- triclinic C14H8Br2N2O (space group P-1): ML-HSE06 estimated E_g 3.13 eV
- monoclinic Ca2GdTaO6 (space group P2): ML-r2SCAN total (electronic + ionic) dielectric constant 22.5
- rhombohedral P2Te2S (space group R-3m): ML-r²SCAN+rVV10 (remark: without LO-TO splitting) highest-frequency Γ mode without LO–TO splitting 325 cm-1
- triclinic AgGaI3Br (space group P1): ML-r²SCAN+rVV10 effective mass (holes) 1.62 m_0
- Bi2Se3(0001) (R-3m) on an Ag2SiS3(001) (P21/c) substrate: ML-r²SCAN+rVV10 (remark: this method failed a lab check) ideal work of separation (W_sep) 0.32 J/m^2
- amorphous Ge40Te38S22: ML-r²SCAN+rVV10 (remark: a learned potential made the glass) dens. 4.69 g/cm^3
- orthorhombic Rb4Zn3TeS4O16 (space group Pmc21), at 300 K: ML-r2SCAN isotopically pure lattice thermal conductivity 0.60 W/m-K
- triclinic SrTa2F12 (0 0 1) (space group P1), from the bulk band edges: ML-r²SCAN+rVV10 VBM depth below vacuum 10.87 eV
- hexagonal YMgAu (space group P-62m), interchange of one Au atom and one Y atom, charge: 0: ML-r2SCAN antisite pair formation energy (nearby sites) 2.69 eV
- rhombohedral Fe15ScO24 (space group R-3): ML-HSE06 electronic contribution to the dielectric constant 5.63
- amorphous SiO2/HfO2 interface modified by an oxide layer of 75 at.% Gd and 25 at.% Zr on a cation basis: ML-r2SCAN (remark: a learned potential made the glass; this method failed a lab check; the HfO2 is largely crystalline) threshold voltage shift -0.352 V
- monoclinic Li2Sb4O7 (space group C2/c): ML-r2SCAN electronic contribution to the dielectric constant 4.09
- a-Hf0.6Ga0.4O1.8 on GaP: ML-r²SCAN with hybrid band edges (remark: a learned potential made the glass; this method failed a lab check) electron tunneling barrier 0.99 eV
- orthorhombic Hf4C2O (space group Cmcm): ML-PBEsol intrinsic resistivity at 300 K 40.9 μΩ cm
- Sr5(AsO4)3Cl apatite: ML-r2SCAN shear modulus 34.8 GPa
- monoclinic MnMo6Te6 (space group C2/m): ML-r²SCAN+rVV10 shear modulus 20.5 GPa
- TaCrBe (space group Imma): ML-r2SCAN plasma energy 2.97 eV
- GaN(11-20) (P63mc)/GaAs(100) (F-43m): ML-r²SCAN+rVV10 with HSE06 band edges ΔE_v (GaN relative to GaAs) -1.28 eV
- a-Ta0.8Hf0.2O2.4 on 1L MoS2: ML-r²SCAN with hybrid band edges (remark: a learned potential made the glass; this method failed a lab check) electron tunneling barrier 1.28 eV
- Y2Au on F-terminated diamond(111): ML-r²SCAN with HSE06 band edges (remark: this method failed a lab check) electron injection barrier 0.48 eV
- amorphous 45.5Ta2O5-17.1Al2O3-27.6SiO2-9.8TiO2 (mol%): ML-r²SCAN+rVV10 (remark: a learned potential made the glass) formation energy per atom (E_form) -3.05 eV/atom
- orthorhombic PrZnSn (0 1 0) (space group Pnma): ML-RPBE ΔE_H (RPBE) -0.51 eV
- 1L PtS2 in contact with Au(100): ML-r²SCAN+rVV10 with HSE06 band edges (remark: this method failed a lab check) electron injection barrier 0.91 eV
- RuAl(110)/RhSi(001) (FeSi type): ML-r²SCAN+rVV10 (remark: this method failed a lab check) separation work 3.69 J/m^2